pyrite-type MgF$_{2}$, (1 1 1) surface plane | ML-r2SCAN | E$_{vac}$ − E$_{VBM}$ 9.42 eV
SrHgSiSe4 (space group Ama2), carriers: electrons | ML-HSE06 with spin-orbit coupling where it matters, over all directions | effective mass of electrons 0.41 mₑ
junction between In$_{0.5}$Al$_{0.25}$Ga$_{0.25}$P and In$_{0.625}$Al$_{0.25}$Ga$_{0.125}$P (substrate: GaAs(001)) | ML-HSE06+SOC (remark: this method failed a lab check) | hole barrier from In$_{0.5}$Al$_{0.25}$Ga$_{0.25}$P into In$_{0.625}$Al$_{0.25}$Ga$_{0.125}$P -0.05 eV
orthorhombic Sc$_{6}$Ge$_{2}$SiS$_{3}$ (space group Cmce, orthorhombic), (0 2 1) surface plane | ML-r2SCAN | γ$_{surf}$ 0.90 J m⁻²
orthorhombic SrSc$_{2}$NiO$_{5}$ (space group Immm, orthorhombic) | ML-HSE06 | high-frequency dielectric constant 4.15
PdCoO$_{2}$ (01-12)/BaF$_{2}$ (110) stack | ML-r2SCAN+rVV10 (remark: this method failed a lab check) | work of separation (WoS) 0.59 J m⁻²
rhombohedral Pd$_{4}$B (space group R-3m, rhombohedral), (01-15) surface plane | ML-r2SCAN | work function Φ 4.93 eV
Al5Ge5Si5AsP4 (space group Pmn21) | ML-r2SCAN+rVV10 | low-frequency dielectric constant 11.3
amorphous Si42Ta34Mg24 oxide | an ML model of a learned potential | ρ 4.43 g/cm^3
junction between In$_{0.25}$Al$_{0.5625}$Ga$_{0.1875}$As$_{0.0625}$P$_{0.9375}$ and In$_{0.5}$Al$_{0.5}$As$_{0.375}$P$_{0.625}$ (substrate: GaAs(110)) | ML-HSE06+SOC (remark: this method failed a lab check) | hole barrier from In$_{0.25}$Al$_{0.5625}$Ga$_{0.1875}$As$_{0.0625}$P$_{0.9375}$ into In$_{0.5}$Al$_{0.5}$As$_{0.375}$P$_{0.625}$ -0.26 eV
Lu2CuNi27Ge3S (space group Immm) | ML-r2SCAN+D4 | shear elastic modulus 84 GPa
orthorhombic Sc$_{3}$Rh$_{3}$Ga$_{8}$ (space group Immm, orthorhombic) | ML-r2SCAN | estimated VBM–CBM gap 0.00 eV